Machine-learning estimates, not calculations

At the estimated r2SCAN+rVV10 level, a film of TaMoN(001) (P4/nmm) on Ta3Al2C(100) (P4132) shows an interfacial work of separation of 3.27 J/m^2.

At the estimated r2SCAN+rVV10 level, a film of BaHBr(001) (P4/nmm) on ZrO2(111) (Fm-3m) shows an interfacial work of separation of 0.31 J/m^2.